Properties predicted by machine learning for materials that may not exist (not first-principles results):

Task: estimate the ML-HSE06, on the structure from r2SCAN result for MgSn₇O₁₆ [P1, No. 1].
Answer: optical dielectric constant 4.02